These calculated values have been blurred a little, so none is exact

SiO2 (space group P3221, #154), B hopping between interstitial positions, α-quartz, -1 charge state by approximate r²SCAN (remark: The r2SCAN search in the smaller supercell gave a path whose top lies 0.4 eV above this path's highest saddle in that same cell) -> migration barrier in all three dimensions 2.3 eV
wurtzite ZnO (space group P63mc, #186), defect pair of substitutional Ag on the Zn site and substitutional N on the O site (Ag(Zn)–N(O)) by approximate HSE06 -> association energy (Ag(Zn) (q = 0) + N(O) (q = 0) → (Ag(Zn)–N(O)) (q = 0), energy released on pairing) 0.8 eV
HfZrO4 (space group Pc), Sc on Hf's site next to Y on Zr's site, an ordered alloy by approximate HSE06 -> association energy (n-type limit, EF = Ec, energy released on pairing) -0.15 eV
α-Al2O3 (space group R-3c, #167), defect pair of substitutional Ga on the Al site and the H interstitial (Ga(Al)–H(i)) by approximate HSE06 (remark: some electrons of Ga_Al–H_i(-2) may be the host's own; Ga_Al–H_i(-3) has rearranged away from the named sites; some electrons of Ga_Al–H_i(-3) may be the host's own) -> trap level Et − Ev (2−/3−) 8.57 eV
diamond cubic Si, P-vacancy complex (P(Si)–V(Si)) by approximate HSE06 -> trap level Et − Ev (0/1−) 0.85 eV
polar orthorhombic HfO2 (space group Pca21, #29), substitutional Mg on the Hf site (Mg(Hf)) by approximate HSE06 (remark: the host may rearrange around Mg_Hf(+1); the host may rearrange around Mg_Hf(0)) -> trap level Et − Ev (1+/0) 0.82 eV
C (space group Fd-3m, #227), defect pair of a substitutional Ge atom and a substitutional O atom (Ge(C)–O(C)) by approximate HSE06 -> association energy (Ge(C) (q = 0) + O(C) (q = 0) → (Ge(C)–O(C)) (q = 0), energy released on pairing) 1.88 eV
monoclinic Ga2O3, defect pair of substitutional Zn on the Ga site and the Ga vacancy (Zn(Ga)–V(Ga)) by approximate HSE06 (remark: Zn_Ga–v_Ga(-3) may not be converged; Zn_Ga–v_Ga can rearrange into a lower defect; the host may rearrange around v_Ga(-2); v_Ga can rearrange into a lower defect) -> association energy (EF = Ev + Eg/2, energy released on pairing) -0.21 eV
beta-SiC, defect pair of the H interstitial and the H interstitial (H(i)–H(i)) by approximate HSE06 -> trap level Et − Ev (2+/0) 0.55 eV
α-GaN, defect pair of substitutional Li on the Ga site and the F interstitial (Li(Ga)–F(i)) by approximate HSE06 (remark: Li_Ga–F_i can rearrange into a lower defect) -> trap depth Ec − Et (2−/3−) 0.53 eV
wurtzite AlN (space group P63mc), B on Al's site next to interstitial N by approximate HSE06 -> trap level Et − Ev (2+/1+) 1.62 eV
beta-Si3N4 (space group P63/m), vacancy of Si next to interstitial O by approximate HSE06 (remark: v_Si–O_i(0) can rearrange into a lower defect; v_Si–O_i(-1) can rearrange into a lower defect; v_Si–O_i can rearrange into a lower defect) -> trap depth Ec − Et (0/1−) 4.04 eV
hexagonal BN, B vacancy (V(B)) by approximate HSE06 (remark: v_B can rearrange into a lower defect) -> trap level Et − Ev (1−/2−) 4.25 eV
MgO (space group Fm-3m), Al on Mg's site next to Al on Mg's site by approximate HSE06 -> association energy (Al(Mg) (q = +1) + Al(Mg) (q = +1) → (Al(Mg)–Al(Mg)) (q = +2), energy released on pairing) -0.69 eV
cubic Sc2O3 (space group Ia-3), Mg on Sc's site next to Si on Sc's site by approximate HSE06 -> association energy (Mg(Sc) (q = -1) + Si(Sc) (q = -1) → (Mg(Sc)–Si(Sc)) (q = -2), energy released on pairing) -0.34 eV
monoclinic ZrO2 (space group P21/c), La on Zr's site next to Ta on Zr's site by approximate HSE06 -> association energy (La(Zr) (q = -1) + Ta(Zr) (q = 0) → (La(Zr)–Ta(Zr)) (q = -1), energy released on pairing) 0.23 eV